In place of calculations or measurements, all entries below give a machine-learned model's estimate of what the named method would yield. Some random noise has been added.

Using surrogate HSE06, we find that the total vacancy-dopant binding energy for the C3SeV complex in germanium (remark: all defects neutral) is about 2.8 eV.
The binding energy (positive if they attract) (between neutral defects) for a zinc-on-germanium substitution complexed with a copper-on-germanium substitution in zinc-blende Si0.5Ge0.5 (F-43m, an ordered alloy), according to surrogate HSE06, is about 0.2 eV.
The surrogate HSE06 data give the pair binding energy (neutral pair from neutral constituents, positive means attraction) for a defect pair of a vanadium interstitial and a rhenium atom occupying a silicon lattice site in zinc-blende SiGe (F-43m, no. 216, ordered alloy) as about 2.2 eV.
If you need the binding energy of the complex for neutral defects (positive if bound) for a P–Zn defect pair (P_Ge–Zn_Ge) in zinc-blende SiGe (No. 216, alloy with ordered site occupancy), surrogate HSE06 gives about 1.0 eV.
We report the surrogate HSE06 E_b (neutral defects, energy released on pairing) for substitutional oxygen neighboring substitutional tantalum in Ge (germanium) as about 2.9 eV.
The predicted Eb (energy released on pairing) for neutral pair from neutral constituents for Zr on Ge's site next to interstitial Ag in zinc-blende SiGe (F-43m, an ordered alloy), using surrogate HSE06, is 2.47 eV.
Density functional theory with surrogate HSE06 puts the total binding energy (neutral cluster relative to all its separate neutral parts, positive if bound) for a complex of one vacancy and one Sb and three N on adjoining lattice sites in diamond cubic Si at about 9.24 eV.
Property: pair binding energy for neutral pair from neutral constituents (positive means attraction); system: the complex formed by a substitutional selenium atom and zinc at an interstitial site in α-germanium; surrogate HSE06 value: 1.5 eV.
For the overall binding energy of the dopant-decorated vacancy Al3ZnV in diamond cubic Si (Fd-3m) (remark: all defects neutral), surrogate HSE06 yields 5.0 eV.
Surrogate HSE06 predicts the overall binding energy for the N2Be2V complex in diamond cubic Si (Fd-3m) (remark: all defects neutral) to be 7.99 eV.
For the trapping energy (energy released when the neutral cluster binds one more neutral interstitial) of the Bi2V cluster in α-Ge with one tungsten atom in an interstitial position attached, surrogate HSE06 yields about 1.9 eV.
Within the surrogate HSE06 approximation, the binding energy (positive if they attract) (between neutral defects) for the Ag(Si)–V(Si) complex in silicon (Si) takes the value 2.6 eV.
